RbAcMo2O8 (space group P4/nnc) / ML-r²SCAN / CB1–CB2 separation within the CBM spin channel 0.02 eV
As2SZr8 (space group C2/m) / ML-r²SCAN / Drude plasma energy (maximum over directions) 2.56 eV
Tl2PdBr6 (space group Fm-3m) / ML-r2SCAN+rVV10 / modulus of elasticity in tension 27.7 GPa
IrMgO4Sn (space group Imma) / ML-r2SCAN+U shifted to the HSE06 gap / estimated energy difference ΔE (absorption onset minus band gap) 0.503 eV
AgIn2LaMg (space group P4) / ML-r²SCAN / bulk modulus (K) 57 GPa
C2Ge3SiV5 (space group R3m) / ML-r²SCAN / E_coh per atom 5.44 eV atom⁻¹
C34H30Cl2NiO12 (space group P-1) / ML-r2SCAN+rVV10 / estimated minimum vertical gap between the valence and conduction bands 2.31 eV
NSnY2 (space group Cmmm), neutral missing Y atom, Y-rich / ML-r²SCAN / change in total magnetic moment -0.01 Bohr magnetons